Take the ML-estimated Debye temperature of CuIr2Te3.9S0.1 to be 165 K.